{"compound": "Pd3CaS4", "space_group": "Pm-3n", "method": "ML-DFT-r2SCAN", "resistivity times mean free path [×10⁻¹⁶ Ω m²]": 389}
{"compound": "Al3Co", "space_group": "Pnma", "method": "ML-DFT-r2SCAN", "resistivity times mean free path [×10⁻¹⁶ Ω m²]": 23}